Q: What does ML-r2SCAN give for Lu4COS2 (P2/m)?
A: The fraction of incident sunlight absorbed by an opaque specimen is 53.9 %.

Task: estimate the ML-r2SCAN result for tetragonal Ca<sub>2</sub>Rh<sub>4</sub>SnGe<sub>3</sub> (#115).
Answer: fraction of incident sunlight absorbed by an opaque specimen 37.4 %

Task: estimate the ML-r2SCAN result for orthorhombic Co<sub>5</sub>B<sub>2</sub> (#65).
Answer: fraction of incident sunlight absorbed by an opaque specimen 37.4 %

Task: estimate the ML-r2SCAN result for orthorhombic Y<sub>2</sub>ScPtAu<sub>2</sub>In<sub>3</sub> (#38).
Answer: fraction of incident sunlight absorbed by an opaque specimen 44.8 %

Q: What does ML-r2SCAN give for orthorhombic BaMgAg<sub>2</sub>Ni (#44)?
A: The fraction of incident sunlight absorbed by an opaque specimen is 35.1 %.

Task: estimate the ML-r²SCAN+rVV10 result for tetragonal Sr<sub>2</sub>FeRuB<sub>2</sub> (#115).
Answer: fraction of incident sunlight absorbed by an opaque specimen 56.3 %

Task: estimate the ML-r2SCAN result for ZrAl2Ge2Ir (R3).
Answer: fraction of incident sunlight absorbed by an opaque specimen 48.3 %

Task: estimate the ML-r2SCAN result for orthorhombic CaLaNi<sub>2</sub>Ge<sub>4</sub> (#38).
Answer: fraction of incident sunlight absorbed by an opaque specimen 46.0 %

Q: What does ML-r2SCAN give for La4MgGa12Ag3 (Cmmm)?
A: The fraction of incident sunlight absorbed by an opaque specimen is 36.5 %.

Task: estimate the ML-r2SCAN result for tetragonal TiNi<sub>5</sub>Si (#123).
Answer: fraction of incident sunlight absorbed by an opaque specimen 38.4 %

Q: What does ML-r2SCAN give for tetragonal Sr<sub>3</sub>Ca<sub>3</sub>Th<sub>5</sub>U<sub>5</sub> (#123)?
A: The fraction of incident sunlight absorbed by an opaque specimen is 35.9 %.

Task: estimate the ML-r2SCAN result for Ta3GaN (Pm-3m).
Answer: fraction of incident sunlight absorbed by an opaque specimen 41.1 %

Task: estimate the ML-r2SCAN result for hexagonal La<sub>3</sub>YGa<sub>2</sub>Pt<sub>4</sub> (#191).
Answer: fraction of incident sunlight absorbed by an opaque specimen 42.0 %

Task: estimate the ML-r2SCAN result for tetragonal BiCrHf (#129).
Answer: fraction of incident sunlight absorbed by an opaque specimen 47.8 %

Q: What does ML-r2SCAN give for tetragonal Ta<sub>5</sub>Ni<sub>4</sub>Al (#123)?
A: The fraction of incident sunlight absorbed by an opaque specimen is 36.7 %.

Task: estimate the ML-r2SCAN result for monoclinic TaAu<sub>6</sub>Al (#12).
Answer: fraction of incident sunlight absorbed by an opaque specimen 38.7 %

Q: What does ML-r2SCAN give for cubic DyEr<sub>6</sub>S<sub>8</sub> (#225)?
A: The fraction of incident sunlight absorbed by an opaque specimen is 34.4 %.

Task: estimate the ML-r²SCAN+rVV10 result for tetragonal SrCaCuN<sub>2</sub> (#139).
Answer: fraction of incident sunlight absorbed by an opaque specimen 72.4 %

Task: estimate the ML-r2SCAN result for monoclinic Ti<sub>3</sub>TaW (#12).
Answer: fraction of incident sunlight absorbed by an opaque specimen 38.7 %

Task: estimate the ML-r2SCAN result for La5AuZn4 (P4/mmm).
Answer: fraction of incident sunlight absorbed by an opaque specimen 37.4 %

Task: estimate the ML-r2SCAN result for orthorhombic YTiPt (#62).
Answer: fraction of incident sunlight absorbed by an opaque specimen 49.2 %

Task: estimate the ML-r2SCAN result for orthorhombic Mg<sub>3</sub>Zn<sub>2</sub>Si<sub>3</sub> (#63).
Answer: fraction of incident sunlight absorbed by an opaque specimen 43.2 %

Q: What does ML-r2SCAN give for Hf7SiN8 (Fm-3m)?
A: The fraction of incident sunlight absorbed by an opaque specimen is 24.6 %.

Task: estimate the ML-r2SCAN result for cubic Zn<sub>18</sub>Si<sub>10</sub>Sn<sub>5</sub>Ir<sub>2</sub>Pd (#216).
Answer: fraction of incident sunlight absorbed by an opaque specimen 43.0 %